Surrogate-model predictions

Calculations on Re(0001) on Ti5Si3(10−10) (Mn5Si3 structure) with ML-r2SCAN+rVV10 (remark: this method has passed no lab check, and failed one on pairs that react) yield a separation work of 5.03 J/m^2. With ML-r2SCAN+rVV10, we obtain for the L-Mg2NF(001)/tetragonal FeF2(001) interface an ideal work of separation (W_sep) of 1.32 J/m^2. Calculations on the tetragonal Cr5B3(001)/trigonal SiTe2(01-11) interface with ML-r2SCAN+rVV10 yield an ideal work of separation (W_sep) of 3.93 J/m^2. With ML-r2SCAN+rVV10, we obtain for the cubic LaZn(110)/columbite CaNb2O6(100) interface (remark: this method failed a lab check: work of separation) an ideal work of separation (W_sep) of 1.52 J/m^2. Calculations on the orthorhombic TiSi(001)/monoclinic ScNbO4(11-1) interface with ML-r2SCAN+rVV10 (remark: this method failed a lab check: work of separation) yield an ideal work of separation (W_sep) of 1.71 J/m^2. With ML-r2SCAN+rVV10, we obtain for the wurtz-stannite Cu2HgSiS4(010)/hexagonal SrCuAs(0001) interface an ideal work of separation (W_sep) of 0.96 J/m^2. Calculations on the orthorhombic V3B4(001)/rhombohedral HgIn(01-12) interface with ML-r2SCAN+rVV10 yield an ideal work of separation (W_sep) of 2.92 J/m^2. With ML-r2SCAN+rVV10, we obtain for the tetragonal CuAl2(110)/trigonal CaZn2As2(0001) interface (remark: this method failed a lab check: work of separation) an ideal work of separation (W_sep) of 1.25 J/m^2. With ML-r2SCAN+rVV10, we obtain for the fcc Au(100)/rhombohedral KDyS2(0001) interface (remark: this method failed a lab check: work of separation) an ideal work of separation (W_sep) of 0.39 J/m^2. Calculations on the hexagonal Ta2AlC(0001)/cubic GaP(110) interface with ML-r2SCAN+rVV10 (remark: this method failed a lab check: work of separation) yield an ideal work of separation (W_sep) of 3.39 J/m^2. With ML-r2SCAN+rVV10, we obtain for I-4 Ni3P(100) on Pm-3m ScRh3(100) an ideal work of separation (W_sep) of 3.93 J/m^2. Calculations on the cubic PbS(111)/cubic AgBr(111) interface with ML-r2SCAN+rVV10 yield an ideal work of separation (W_sep) of 0.92 J/m^2.